Estimates, from a fitted model

Columns: ML-estimated band gap [electron volts]; ML-estimated volume per atom [Å³]; ML-estimated compression modulus [GPa]
In1.92Cu0.08Se2.9: 1.5, 28.0, 33.1
Cl2O: 2.8, 22.5, 8.8
KScSn1.4Si0.6O6: 4.4, 13.27, 115
NdAgP3.2V0.8O12: 2.5, 12.91, 79
NiO2(SN)2: 2.4, 15.37, 27.3
KCd4Ga4.94In0.06Se12: 2.2, 26.5, 32.5
Bi3GaTe6: 0.25, 32.2, 36.5
Ga1.43Al0.57O3: 5.5, 9.97, 191
BiAgO2: 2.1, 17.52, 63
Ba2CoNbO6: 1.8, 13.11, 156
CsSiO2F (space group P2_1/c, monoclinic): 7.1, 19.01, 25.8
Ag2PdS2: 0.66, 18.30, 69
CoSb0.99V0.01S: 0.46, 16.93, 115
Nb3N5: 1.4, 10.71, 287
KCuSnSe2.8S0.2: 1.2, 27.1, 26.2
Ca2SnTe4: 0.78, 34.0, 27.1
V0.3Zr0.7O2: 2.3, 11.02, 183
CeGe2PbS6: 2.0, 23.7, 41.4
ZnInAlSe2S2: 2.9, 23.9, 44.0
YRbAl2Te3O11: 4.2, 15.53, 49.2
Rb2BaNb2S11: 2.1, 26.7, 19.8
Bi6Pd4SeO13: 1.5, 15.38, 64
As0.77InSb0.23 (space group F-43m, cubic): 0.22, 29.2, 56
Sr0.08Cu0.92O: 1.1, 10.71, 142
SrSiAg2Te4: 1.1, 29.8, 33.9
YCrGaGeO8: 2.8, 12.10, 125
LuBi1.8Ta0.2ClO4: 2.6, 15.94, 78
SmMoO4Cl0.9Br0.1: 3.2, 17.26, 65
InHg4As3.06I2.94: 1.6, 30.2, 25.9
Sm2Dy4SiSe5O6: 2.1, 18.19, 97
Be0.225Cd0.525In2.1Ag0.2Se4: 1.5, 27.3, 38.5
Ba0.1Sr1.9TiS3F2: 1.7, 19.69, 55